Estimates for ideal, clean interfaces

Q: What does ML-r²SCAN+rVV10 give for lead selenide (110) on a TbNiSb(100) substrate?
A: The ideal work of separation (W_sep) is 1.2 J/m^2.

Q: What does ML-r²SCAN+rVV10 give for BaAgSb(10-10) on an antimony selenide (100) substrate?
A: The ideal work of separation (W_sep) is 0.7 J/m^2.

Q: What does ML-r²SCAN+rVV10 give for cadmium cyanamide (01-12) on a calcium hydride chloride (001) substrate?
A: The ideal work of separation (W_sep) is 0.3 J/m^2.

Q: What does ML-r²SCAN+rVV10 give for the platinum(001)/C-terminated ζ-Fe2N-type ditungsten carbide (110) interface (remark: this method has passed no lab check, and failed one on pairs that react)?
A: The separation work is 3.9 J/m^2.

Task: estimate the ML-r²SCAN+rVV10 result for titanium disilicide (010) (Fddd) on a ditungsten boride (211) substrate.
Answer: ideal work of separation (W_sep) 4.3 J/m^2

Task: estimate the ML-r²SCAN+rVV10 result for Pm-3m VTc(111) on Pm-3m YMg(110).
Answer: ideal work of separation (W_sep) 3.3 J/m^2

Q: What does ML-r²SCAN+rVV10 give for NbRu(110) on a hexagonal molybdenum ditelluride (0001) substrate (remark: this method failed a lab check: work of separation)?
A: The ideal work of separation (W_sep) is 1.5 J/m^2.

Task: estimate the ML-r²SCAN+rVV10 result for aluminum(100) on a terbium arsenide (100) substrate.
Answer: ideal work of separation (W_sep) 1.4 J/m^2

Q: What does ML-r²SCAN+rVV10 give for the lead(001)/β-YF3-type yttrium fluoride (010) interface (remark: this method failed a lab check: a work of adhesion's change between two substrates)?
A: The separation work is 0.3 J/m^2.

Task: estimate the ML-r²SCAN+rVV10 result for cadmium telluride (100) on a Ba₂PCl(10-14) substrate.
Answer: ideal work of separation (W_sep) 0.7 J/m^2

Task: estimate the ML-r²SCAN+rVV10 result for the iridium(001)/B-terminated aluminium diboride-type aluminum diboride (0001) interface (remark: this method has passed no lab check, and failed one on pairs that react).
Answer: separation work 4.6 J/m^2

Q: What does ML-r²SCAN+rVV10 give for boron phosphide (100) on a rubidium hexachloroplumbate (100) substrate?
A: The ideal work of separation (W_sep) is 0.4 J/m^2.